cubic MgS(100) covered by rhombohedral NaYS2(0001) by ML-r2SCAN+rVV10 with HSE06 band edges -> valence band lineup (film measured from the substrate) 1.44 eV
marcasite-type OsSb2(101) covered by rhombohedral RbLaO2(0001) by ML-r2SCAN+rVV10 with HSE06 band edges -> valence band lineup (film measured from the substrate) -0.16 eV
tetragonal MgF2(110) covered by trigonal Se(10-10), lattice match 2 by ML-r2SCAN+rVV10 with HSE06 band edges -> valence band lineup (film measured from the substrate) 5.78 eV
rhombohedral IrF3(0001) covered by rhombohedral RbHoO2(10-14), lattice match 2 by ML-r2SCAN+rVV10 with HSE06 band edges (remark: 4f levels left out) -> valence band lineup (film measured from the substrate) -0.08 eV
orthorhombic Bi2MoO6(100) covered by layered perovskite Ca3Ti2O7(100) by ML-r2SCAN+rVV10 with HSE06 band edges -> valence band lineup (film measured from the substrate) -0.20 eV
cubic GaAs(100) covered by orthorhombic Sr2Ge(001) by ML-r2SCAN+rVV10 with HSE06 band edges -> valence band lineup (film measured from the substrate) 0.26 eV
palmierite-type Sr3V2O8(0001) covered by B1 MgO(100) by ML-r2SCAN+rVV10 with HSE06 band edges -> valence band lineup (film measured from the substrate) 0.94 eV
tetragonal CuInS2(110) covered by cubic RuSi(110) by ML-r2SCAN+rVV10 with HSE06 band edges -> valence band lineup (film measured from the substrate) 0.78 eV
cubic Ge(110) covered by tetragonal PrOCl(001) by ML-r2SCAN+rVV10 with HSE06 band edges (remark: 4f levels left out) -> valence band lineup (film measured from the substrate) -3.24 eV
orthorhombic Bi2SiO5(110) covered by rhombohedral ZnSnF6(01-12), lattice match 2 by ML-r2SCAN+rVV10 with HSE06 band edges -> valence band lineup (film measured from the substrate) -4.82 eV
R-3m CaCN2(01-12) on F-43m BAs(110) by ML-r2SCAN+rVV10 with HSE06 band edges -> valence band lineup (film measured from the substrate) -2.31 eV
Pnnm OsSb2(101) on C2/m Ga2O3(100) by ML-r2SCAN+rVV10 with HSE06 band edges -> valence band lineup (film measured from the substrate) 3.46 eV
P41212 SiO2(100) on Pnma LaAsTe(001) by ML-r2SCAN+rVV10 with HSE06 band edges -> valence band lineup (film measured from the substrate) -4.36 eV
P21/m In6S7(100) on Pm-3m SrTiO3(110) by ML-r2SCAN+rVV10 with HSE06 band edges -> valence band lineup (film measured from the substrate) 2.60 eV
I41/amd ScVO4(100) on P21/c La2SiO5(010) by ML-r2SCAN+rVV10 with HSE06 band edges -> valence band lineup (film measured from the substrate) -0.77 eV
cubic KBr(100) covered by cubic In2O3(100), lattice match 2 by ML-r2SCAN+rVV10 with HSE06 band edges -> valence band lineup (film measured from the substrate) -0.10 eV